Estimated by a model fitted to DFT

Task: estimate the ML-estimated HSE result for a C<sub>O</sub>-Na<sub>Al</sub> pair in theta-Al<sub>2</sub>O<sub>3</sub> (C2/m, No. 12) (remark: shallow levels aren't counted).
Answer: (2-/3-) thermodynamic transition level above the valence band edge 5.18 eV

Q: What does ML-HSE give for a Mn<sub>Hf</sub>-C<sub>i</sub> pair in monoclinic HfO<sub>2</sub> (remark: shallow levels aren't counted)?
A: The (2-/3-) thermodynamic transition level above the valence band edge is 4.31 eV.